Within ML-r2SCAN, ZrPdO4 (space group F-43m) is found to have a mean linear thermal expansion at 300 K of 0.5 ppm/K.

PrB2C2 (space group P4/mbm) was studied in ML-r2SCAN, where its mean linear thermal expansion at 300 K equals 6.1 ppm/K.

Within ML-r2SCAN, IrScH3 (space group #63) is found to have a mean linear thermal expansion at 300 K of 12.1 ppm/K.

Within ML-r2SCAN, quasi-harmonic to first order, Ag6Te8P3Rh3S4 (space group #19) is found to have a mean linear thermal expansion at 300 K by r2SCAN of 10.9 10⁻⁶/K.

Within ML-r2SCAN, EuSi2 (space group #141) is found to have a mean linear thermal expansion at 300 K of 13.9 ppm/K.

PdCo3Ti3Ta (space group #139) was studied in ML-r2SCAN, quasi-harmonic to first order, where its mean linear thermal expansion at 300 K by r2SCAN equals 7.8 10⁻⁶/K.

Within ML-r2SCAN, quasi-harmonic to first order, Mn2HfS4 (space group P4122) is found to have a mean linear thermal expansion at 300 K by r2SCAN of 8.8 10⁻⁶/K.

ErNi12B6 (space group Fmmm) was studied in ML-r2SCAN, quasi-harmonic to first order, where its mean linear thermal expansion at 300 K by r2SCAN equals 9.2 10⁻⁶/K.

Within ML-r2SCAN, quasi-harmonic to first order, KYC2O6 (space group #15) is found to have a mean linear thermal expansion at 300 K by r2SCAN of 13.0 10⁻⁶/K.

Within ML-r2SCAN, quasi-harmonic to first order, Sc2TiN3 (space group I4/mmm) is found to have a mean linear thermal expansion at 300 K by r2SCAN of 7.9 10⁻⁶/K.

Ir6In2B (space group Fm-3m) was studied in ML-r2SCAN, quasi-harmonic to first order, where its mean linear thermal expansion at 300 K by r2SCAN equals 8.7 10⁻⁶/K.

La3NiSb3Au2 (space group Fmm2) was studied in ML-r2SCAN, quasi-harmonic to first order, where its mean linear thermal expansion at 300 K by r2SCAN equals 13.2 10⁻⁶/K.

Within ML-r2SCAN, quasi-harmonic to first order, NiMgO2 (space group #166) is found to have a mean linear thermal expansion at 300 K by r2SCAN of 10.1 10⁻⁶/K.

Within ML-r2SCAN, quasi-harmonic to first order, Be2YCaB2 (space group #167) is found to have a mean linear thermal expansion at 300 K by r2SCAN of 10.0 10⁻⁶/K.

Within ML-r2SCAN, BaY2O4 (space group Pnma) is found to have a mean linear thermal expansion at 300 K of 9.7 ppm/K.

Cu2SiZn3 (space group #36) was studied in ML-r2SCAN, where its mean linear thermal expansion at 300 K equals 17.7 ppm/K.

In3ScLa6N3 (space group #1) was studied in ML-r2SCAN, quasi-harmonic to first order, where its mean linear thermal expansion at 300 K by r2SCAN equals 10.0 10⁻⁶/K.

GaB3As2N2 (space group P21) was studied in ML-r2SCAN+rVV10, where its mean linear thermal expansion at 300 K equals 4.3 ppm/K.

Within ML-r2SCAN, quasi-harmonic to first order, Cu7Ga14C9N18 (space group #25) is found to have a mean linear thermal expansion at 300 K by r2SCAN of 5.0 10⁻⁶/K.

In3CdScS7 (space group #11) was studied in ML-r2SCAN+rVV10, quasi-harmonic to first order, where its mean linear thermal expansion at 300 K by r2SCAN equals 9.8 10⁻⁶/K.

V2Ga2PtTe7 (space group #160) was studied in ML-r2SCAN, quasi-harmonic to first order, where its mean linear thermal expansion at 300 K by r2SCAN equals 10.4 10⁻⁶/K.

Within ML-r2SCAN, quasi-harmonic to first order, Ga2Zr (space group #129) is found to have a mean linear thermal expansion at 300 K by r2SCAN of 11.8 10⁻⁶/K.

Within ML-r2SCAN, Rh3CoTe6 (space group #182) is found to have a mean linear thermal expansion at 300 K of 11.9 ppm/K.

Within ML-r2SCAN+rVV10, quasi-harmonic to first order, Sc4Te3 (space group #166) is found to have a mean linear thermal expansion at 300 K by r2SCAN of 12.9 10⁻⁶/K.